compound & space group & case & theory & remark & result \\
\hline
amorphous Ta43Si36Al15Ti6 oxide & - & - & ML-DFT (r2SCAN) & a learned potential made the glass & estimated gap with tail states 3.51 eV \\
Bi$_3$Ni$_6$Cu$_{11}$Ga$_4$La$_2$ & Cm, no. 8 & - & ML-DFT (r2SCAN) & - & phonon-limited resistivity at 300 K 32.1 μΩ cm \\
NbAu$_2$ (10-10) contact on magnesium antimonate (001), lattice match 2 & - & - & ML-r2SCAN+rVV10 with HSE06 band edges & this method failed a lab check & electron barrier 0.24 eV \\
Ga$_3$Co$_{12}$Al$_2$Y & P6/mmm, no. 191 & - & ML-DFT (r2SCAN) & - & formation energy -0.16 eV per atom \\
Sc$_2$FrO$_2$N & C2/m, no. 12 & (001) surface & ML-r2SCAN+rVV10 & - & surface energy 0.35 J/m² \\
CuAu (101) on a lanthanum gallate (100) (orthorhombic perovskite type) substrate & - & - & ML-r2SCAN+rVV10 & this method failed a lab check & work of separation 1.07 J/m² \\
Ca$_8$Sr$_4$Te$_6$N$_3$ & P4/nmm, no. 129 & - & ML-r2SCAN+rVV10 & - & shear modulus 31.9 GPa \\
melt-quenched amorphous As$_{27}$Sb$_{12}$Se$_{23}$S$_{38}$ & - & - & ML-hybrid DFT (HSE06) & a learned potential made the glass & estimated gap without tail states 2.28 eV \\